Surrogate-model predictions

When the monazite-type LaPO4(001)/CuPd(110) interface is calculated with ML-predicted r²SCAN+rVV10 (remark: this method failed a lab check: a work of adhesion's change between two substrates), the work of separation (WoS) is 0.89 J/m^2.

When tetragonal HfO2(001) on top of KNiF3(100) is calculated with ML-predicted r²SCAN+rVV10, the work of interfacial separation is 1.04 J/m^2.

When Ni2Si(001) on top of Mg(0001) is calculated with ML-predicted r²SCAN+rVV10, the work of interfacial separation is 2.83 J/m^2.

We ran ML-predicted r²SCAN+rVV10 on Ti(0001) on N-ended TaN(11−21) (ε-TaN structure) (remark: this method has passed no lab check, and failed one on pairs that react) and found that its work of separation (WoS) is 5.03 J/m^2.

When InTe(100) on top of RbBr(100) is calculated with ML-predicted r²SCAN+rVV10 (remark: this method failed a lab check: work of separation), the work of interfacial separation is 0.23 J/m^2.

When hexagonal La(0001) on top of Dy2O2Te(101) is calculated with ML-predicted r²SCAN+rVV10 (remark: this method failed a lab check: work of separation), the work of interfacial separation is 1.72 J/m^2.

We ran ML-predicted r²SCAN+rVV10 on I222 Ag2BaSnS4(100) on R-3m Sr2NI(0001) and found that its work of interfacial separation is 0.76 J/m^2.

We ran ML-predicted r²SCAN+rVV10 on P4/nmm TaMoN(001) on P6/mmm AlB2(10-11) and found that its work of interfacial separation is 1.55 J/m^2.

We ran ML-predicted r²SCAN+rVV10 on LaSF(001) on top of Cu2CdGeSe4(001) and found that its work of interfacial separation is 0.8 J/m^2.

We ran ML-predicted r²SCAN+rVV10 on ZrNi3(10-11) on top of RuO2(110) and found that its work of interfacial separation is 4.14 J/m^2.

We ran ML-predicted r²SCAN+rVV10 on P-3m1 Ag2F(10-10) on Fm-3m LiF(100) (remark: this method failed a lab check: work of separation) and found that its work of interfacial separation is 0.37 J/m^2.

When Aem2 Bi2TeO5(100) on R-3m SrCN2(01-12) is calculated with ML-predicted r²SCAN+rVV10, the work of interfacial separation is 0.59 J/m^2.

We ran ML-predicted r²SCAN+rVV10 on Cu(111) on top of BaAg2(121) and found that its work of interfacial separation is 1.94 J/m^2.

When Fm-3m TiN(100) on Pm-3m TiRe(100) is calculated with ML-predicted r²SCAN+rVV10, the work of interfacial separation is 6.17 J/m^2.

When CaCrO4(101) on top of CdSnAs2(110) is calculated with ML-predicted r²SCAN+rVV10, the work of interfacial separation is 0.55 J/m^2.

We ran ML-predicted r²SCAN+rVV10 on the scheelite-type CaWO4(112)/Nb(110) interface (remark: this method failed a lab check: a work of adhesion's change between two substrates) and found that its work of separation (WoS) is 1.53 J/m^2.

We ran ML-predicted r²SCAN+rVV10 on RuAl(110) on LaPO4(010) (monazite structure) (remark: this method failed a lab check: a work of adhesion's change between two substrates) and found that its work of separation (WoS) is 0.71 J/m^2.

When KSmS2(10-14) on top of SnO(001) is calculated with ML-predicted r²SCAN+rVV10, the work of interfacial separation is 0.3 J/m^2.

When HfIr3(110) on top of BaWO4(001) is calculated with ML-predicted r²SCAN+rVV10 (remark: this method failed a lab check: work of separation), the work of interfacial separation is 1.14 J/m^2.

When SrPd5(10-10) on top of Cd(0001) is calculated with ML-predicted r²SCAN+rVV10, the work of interfacial separation is 2.8 J/m^2.

When perovskite CaSnO3(100) on top of K2Te(110) is calculated with ML-predicted r²SCAN+rVV10, the work of interfacial separation is 0.83 J/m^2.

We ran ML-predicted r²SCAN+rVV10 on the Pb-terminated tetragonal perovskite-type PbTiO3(100)/Sc(0001) interface (remark: this method failed a lab check: a work of adhesion's change between two substrates) and found that its work of separation (WoS) is 1.9 J/m^2.

We ran ML-predicted r²SCAN+rVV10 on the antifluorite-type Na2O(111)/Ga(010) interface (remark: this method failed a lab check: a work of adhesion's change between two substrates) and found that its work of separation (WoS) is 0.75 J/m^2.

We ran ML-predicted r²SCAN+rVV10 on TiRe(110) on top of Li(100) and found that its work of interfacial separation is 2.25 J/m^2.

When P63/mmc Ti2AlC(0001) on I-43d Th3Sb4(110) is calculated with ML-predicted r²SCAN+rVV10 (remark: this method failed a lab check: work of separation), the work of interfacial separation is 2.63 J/m^2.

We ran ML-predicted r²SCAN+rVV10 on Pm-3m ZrIr3(100) on P-4m2 HgCdTe2(001) [zincblende (100)] (remark: this method failed a lab check: work of separation) and found that its work of interfacial separation is 2.49 J/m^2.

When Ru(10-11) on top of Mo3Si(110) is calculated with ML-predicted r²SCAN+rVV10, the work of interfacial separation is 5.36 J/m^2.

We ran ML-predicted r²SCAN+rVV10 on the fluorite-type CoSi2(111)/Nb(110) interface (remark: this method has passed no lab check, and failed one on pairs that react) and found that its work of separation (WoS) is 4.07 J/m^2.

When P63/m Nb3Te4(10-10) on I-42d SiO2(001) is calculated with ML-predicted r²SCAN+rVV10 (remark: this method failed a lab check: work of separation), the work of interfacial separation is 1.26 J/m^2.

When Fm-3m Pd(111) on Fddd BaAu2P4(001) is calculated with ML-predicted r²SCAN+rVV10 (remark: this method failed a lab check: work of separation), the work of interfacial separation is 2.88 J/m^2.

When MoP(10-10) on top of MgO(100) is calculated with ML-predicted r²SCAN+rVV10 (remark: this method failed a lab check: work of separation), the work of interfacial separation is 0.56 J/m^2.

We ran ML-predicted r²SCAN+rVV10 on TaS2(0001) on top of Cs2PtC2(10-10) (remark: this method failed a lab check: work of separation) and found that its work of interfacial separation is 0.67 J/m^2.